Rough figures, taken from calculations and perturbed at random.

The pair binding energy (neutral defects, positive means attraction) for the complex formed by a Si substitutional on Ga and H at an interstitial site in monoclinic Ga₂O₃, according to approximate HSE06, is 0.32 eV.
In approximate HSE06, the (5+/4+) level's depth below the conduction band minimum associated with the complex formed by a F substitutional on O and a N substitutional on O in rhombohedral AlLaO₃ is 4.63 eV.
Result for Eu on 6H-SiC(000-1) (remark: this method failed its lab check), approximate r²SCAN with HSE06 band edges level, ΦBn: about 2.4 eV.
The predicted barrier height for electrons going from AlInP₂ to Sm₂O₂Te for I4/mmm Sm2O2Te(103) on P-4m2 AlInP2(100) [zincblende (110)] (remark: 4f levels left out), using approximate r²SCAN+rVV10 with HSE06 band edges, is -0.5 eV.
For a Σ11(113) grain boundary in Ir with H in hole 1 and Cl for its tight atom, the ΔE_seg per defect at the approximate r2SCAN level of theory is about -1.63 eV.
Note on a TiO₂(101) [I4₁/amd]/ZnF₂(100) junction: barrier height for holes going from TiO₂ to ZnF₂ with approximate r²SCAN+rVV10 with HSE06 band edges is about 1.9 eV.
With exchange and correlation described by approximate PBE0, the (+/0) level relative to the valence band maximum for interstitial O next to interstitial O in monoclinic ZrO2 (P21/c) (remark: O_i–O_i(0) is lower with its parts further apart) is 0.92 eV.
Here the migration barrier height along [0 1 0] for C hopping between interstitial positions in β-Ga₂O₃ (No. 12, q=0) is given by approximate HSE06 as 1.67 eV.
In the case of the complex formed by H at an interstitial site and an O self-interstitial in alpha-quartz O₂Si (No. 154), the (+/0) level relative to the valence band maximum from approximate HSE06 is about 2.22 eV.
Approximate PBE0 | B on Al's site next to Be on Al's site in wurtzite AlN (P63mc) (remark: the host may rearrange around B_Al–Be_Al(+1)) | (+/0) level relative to the valence band maximum | about 0.51 eV
Approximate HSE06 pair binding energy (EF at midgap, positive means attraction) for the complex formed by a Ge substitutional on Ga and a Ga vacancy defect in wurtzite GaN: 0.59 eV.
Approximate r²SCAN+rVV10 with HSE06 band edges puts the barrier height for electrons going from BiI₃ to MoSi₂N₄ for a MoSi₂N₄/BiI₃ heterobilayer at 0.99 eV.
The predicted (+/0) level relative to the valence band maximum for the complex formed by a Ca substitutional on Al and a Mg substitutional on Al in α-Al₂O₃ (No. 167) (remark: the host may rearrange around Ca_Al–Mg_Al(+1)), using approximate HSE06, is 0.24 eV.
Within approximate PBE0, the (0/2−) level relative to the valence band maximum for the complex formed by a B substitutional on Si and a P substitutional on Si in β-N₄Si₃ comes to 5.06 eV.
Turning to a CuPN₂(100)/GeSe(100) junction, the approximate r²SCAN+rVV10 with HSE06 band edges barrier height for electrons going from GeSe to CuPN₂ amounts to about 1.8 eV.
This section concerns the junction between Sr₀.₅Pb₀.₅Zr₀.₂₅Sn₀.₇₅O₃ and Pb₀.₅Sr₀.₅ZrO₃, coherently strained to (001)-oriented Sr₀.₅Pb₀.₅ZrO₃ (remark: this method failed a lab check: barrier for electrons), whose barrier height for electrons going from Sr₀.₅Pb₀.₅Zr₀.₂₅Sn₀.₇₅O₃ to Sr₀.₅Pb₀.₅ZrO₃ in approximate dielectric-dependent hybrid with spin–orbit coupling is 0.7 eV.
